Calculated results with some random noise added

{"formula": "HfO2 (hafnium oxide)", "sg": "Pca21", "case": "Mg_Hf-Mg_Hf associate", "xc": "approximate DFT-HSE06", "remark": "the host may rearrange around Mg_Hf–Mg_Hf(0)", "transition level below conduction band (0/-2) [eV]": 4.98}